Surrogate-model predictions

compound  theory  remark  result
Cmcm ZrSi2(001) on Fd-3m Si(110)  ML-estimated r2SCAN+rVV10  this method failed a lab check: work of separation  ideal work of separation (W_sep) 2.12 J m⁻²
hexagonal WS₂ (0001) covered by rhombohedral Ti₅Al₂C₃ (0001)  ML-estimated r2SCAN+rVV10  this method failed a lab check: work of separation  ideal work of separation (W_sep) 2.43 J m⁻²
Fm-3m Ag(100) on P63/m Si3N4(10-10)  ML-estimated r2SCAN+rVV10  this method failed a lab check: work of separation  ideal work of separation (W_sep) 1.51 J m⁻²
tetragonal InGaP₂ (112) [zincblende (110)] covered by orthorhombic CoGe₂ (201)  ML-estimated r2SCAN+rVV10  this method failed a lab check: work of separation  ideal work of separation (W_sep) 1.29 J m⁻²
orthorhombic TlAgTe (001) covered by cubic TmAu (110)  ML-estimated r2SCAN+rVV10  this method failed a lab check: work of separation  ideal work of separation (W_sep) 1.56 J m⁻²
monoclinic Nb₆C₅ (110) covered by tetragonal PdHg (101)  ML-estimated r2SCAN+rVV10  -  ideal work of separation (W_sep) 2.49 J m⁻²
cubic LuS (100) covered by cubic SrPd₂ (100)  ML-estimated r2SCAN+rVV10  -  ideal work of separation (W_sep) 1.93 J m⁻²
P63/mmc Ti3Al(0001) on P6422 TaSi2(0001)  ML-estimated r2SCAN+rVV10  -  ideal work of separation (W_sep) 4.96 J m⁻²
Cu3Au(111) on Ti-ended Ti5Si3(0001) (Mn5Si3 structure)  ML-estimated r2SCAN+rVV10  this method has passed no lab check, and failed one on pairs that react  separation work 3.72 J m⁻²
tetragonal Ba₂TiSi₂O₈ (110) covered by hexagonal NbSe₂ (0001)  ML-estimated r2SCAN+rVV10  this method failed a lab check: work of separation  ideal work of separation (W_sep) 0.6 J m⁻²
rhombohedral NiS (11-20) covered by cubic Ni₃Ge (110)  ML-estimated r2SCAN+rVV10  -  ideal work of separation (W_sep) 2.99 J m⁻²
P-3m1 NiTe2(0001) on C2/m Nb2Se(001)  ML-estimated r2SCAN+rVV10  -  ideal work of separation (W_sep) 0.8 J m⁻²